Machine-learning estimates, not calculations

Cmcm NiB(010) on C2/m Ga4GeO8(001) by estimated r²SCAN+rVV10 (remark: this method failed a lab check: work of separation) → work of separation 1.38 J/m²
Sc(0001) on SnO(001) (litharge structure) by estimated r²SCAN+rVV10 (remark: this method failed a lab check: a work of adhesion's change between two substrates) → work of separation 1.25 J/m²
YPt2(100) (Fd-3m) deposited on LaMg3(110) (Fm-3m) by estimated r²SCAN+rVV10 → work of separation 2.66 J/m²
KBr(110) (Fm-3m) deposited on CdZnTe2(100) (P-4m2) [zincblende (110)] by estimated r²SCAN+rVV10 → work of separation 0.49 J/m²
TiAl3(001) (I4/mmm) deposited on Nb3Te(110) (Pm-3n) by estimated r²SCAN+rVV10 → work of separation 3.98 J/m²
P4/nmm NdOBr(001) on P63mc CdS(10-10) by estimated r²SCAN+rVV10 → work of separation 0.28 J/m²
Rh(001) on top of CaMoO4(001) by estimated r²SCAN+rVV10 (remark: this method failed a lab check: a work of adhesion's change between two substrates) → work of separation 1.18 J/m²
Fm-3m ThP(100) on Fm-3m AgBr(100) by estimated r²SCAN+rVV10 (remark: this method failed a lab check: work of separation) → work of separation 1.5 J/m²
Nb(110) on top of zinc blende-structured BN(110) by estimated r²SCAN+rVV10 (remark: this method failed its lab check) → work of separation 2.74 J/m²
Mo3Si(111) (Pm-3n) deposited on CoPt(101) (P4/mmm) by estimated r²SCAN+rVV10 → work of separation 4.18 J/m²
Cu3Sn(021) (Pmmn) deposited on Ho(10-11) (P6_3/mmc) by estimated r²SCAN+rVV10 → work of separation 2.74 J/m²
CuAu3(100) (Pm-3m) deposited on SrPd5(0001) (P6/mmm) by estimated r²SCAN+rVV10 → work of separation 3.34 J/m²
P63/mmc Be(10-10) on I4/mmm MoSi2(101) by estimated r²SCAN+rVV10 → work of separation 2.83 J/m²
I4/mcm Ta2Ni(110) on Pm-3m RuAl(110) by estimated r²SCAN+rVV10 → work of separation 4.98 J/m²
CuGaS2(101) (I-42d) deposited on InSb(110) (F-43m) by estimated r²SCAN+rVV10 → work of separation 0.46 J/m²
ZrS(001) (P4/nmm) deposited on ZrSe3(001) (P2_1/m) by estimated r²SCAN+rVV10 (remark: this method failed a lab check: work of separation) → work of separation 1.04 J/m²